{"formula": "MgCa2S3", "sg": "P-3m1, #164", "xc": "ML-r2SCAN", "electron mass (in the ab plane) [m_e]": 0.44}
{"formula": "TiHg2ON2", "sg": "Cmc2_1, #36", "case": "neutral N vacancy (V_N)", "xc": "ML-r2SCAN", "change of the net moment by a vacancy [μB]": 0.342}
{"formula": "Au10Mg10Ca11Sr", "sg": "P222_1, #17", "xc": "ML-r2SCAN", "volume [Å³/atom]": 25.2}
{"formula": "Ti4CrP6O24", "sg": "R-3, #148", "xc": "ML-r²SCAN+U", "electron density of states mass [m_e]": 14.4}
{"formula": "Fe8Co4Au", "sg": "F-43m, #216", "xc": "ML-r²SCAN+rVV10", "states at Fermi level with spin-orbit coupling [per eV per atom]": 0.566}
{"formula": "Ba3Si4P6", "sg": "P2_1/m, #11", "xc": "ML-r2SCAN", "volume [Å³/atom]": 24.4}
{"formula": "BiScTeO6", "sg": "P42nm", "case": "at 300 K", "xc": "ML-r2SCAN", "isochoric heat capacity [MJ/(m³ K)]": 2.44}
{"formula": "Ir11Sn28Zn8Ca8", "sg": "Pm, #6", "xc": "ML-r2SCAN", "interband ε2 (5 eV)": 8.5}
{"formula": "InLa6OsI12", "sg": "R-3", "xc": "ML-r²SCAN+rVV10", "largest spin moment within a sphere [μB]": 0.28}
{"formula": "ZnAuCa2", "sg": "Amm2, #38", "xc": "ML-r2SCAN", "rms Fermi velocity [×10⁵ m/s]": 5.88}
{"formula": "Hf5N6", "sg": "C2/m", "case": "neutral N vacancy, N-rich", "xc": "ML-r2SCAN", "unrelaxed formation energy [eV]": 4.51}
{"formula": "ScLaSi2O7", "sg": "C2, #5", "xc": "ML-r2SCAN", "isochoric specific heat at 298 K [J/(g K)]": 0.530}
{"formula": "Sr6V2W2O17", "sg": "R32", "xc": "ML-r²SCAN+U+rVV10", "estimated least direct gap [eV]": 2.82}
{"formula": "C6H9O9P3", "sg": "P-1", "xc": "ML-r²SCAN+SOC", "conduction spin splitting coefficient α [eV Å]": 0.0000}
{"formula": "Cr3TiEuAs5", "sg": "P4/nmm, #129", "xc": "ML-r²SCAN+rVV10", "states at Fermi level [per eV per atom]": 0.473}
{"formula": "Ir5Ga2Mn", "sg": "Pbam, #55", "xc": "ML-r2SCAN", "lowest plasma frequency [eV]": 2.25}